At the ML-r2SCAN+U level, Zn3FeO4 (P2) shows a predicted SOC-corrected minimum direct gap of 0.63 eV.